At the ML-r2SCAN+rVV10 level, Rb₂PoI₃Br₃ [No. 8] shows a rigidity modulus of 5.9 GPa.
At the ML-r²SCAN level, Ca₂Co₃Si₄ [No. 63] shows a rigidity modulus of 75 GPa.
At the ML-r²SCAN level, Hf2PtCu [Amm2] shows a rigidity modulus of 45.3 GPa.
According to ML-r2SCAN+rVV10, Lu₆In₃Fe₄Ni₂ [No. 99] has a rigidity modulus of 41.1 GPa.
At the ML-r²SCAN level, NaTiO(PO4) [P-1] shows a rigidity modulus of 54 GPa.
At the ML-r²SCAN level, KPtSn [No. 31] shows a rigidity modulus of 15.5 GPa.
According to ML-r²SCAN, Sn₃Ir₂Te₃ [No. 148] has a rigidity modulus of 58 GPa.
At the ML-r²SCAN level, BaZnSb2O5 [P4mm] shows a rigidity modulus of 26.8 GPa.